Surrogate-model predictions

ML-predicted r²SCAN+rVV10 predicts that cubic ZrRu(100) on orthorhombic Co2Si(100) has a work of separation of 5.4 J/m².
ML-predicted r²SCAN+rVV10 gives cubic Ni(100) on cubic HfIr3(110) a work of separation of 4.61 J/m².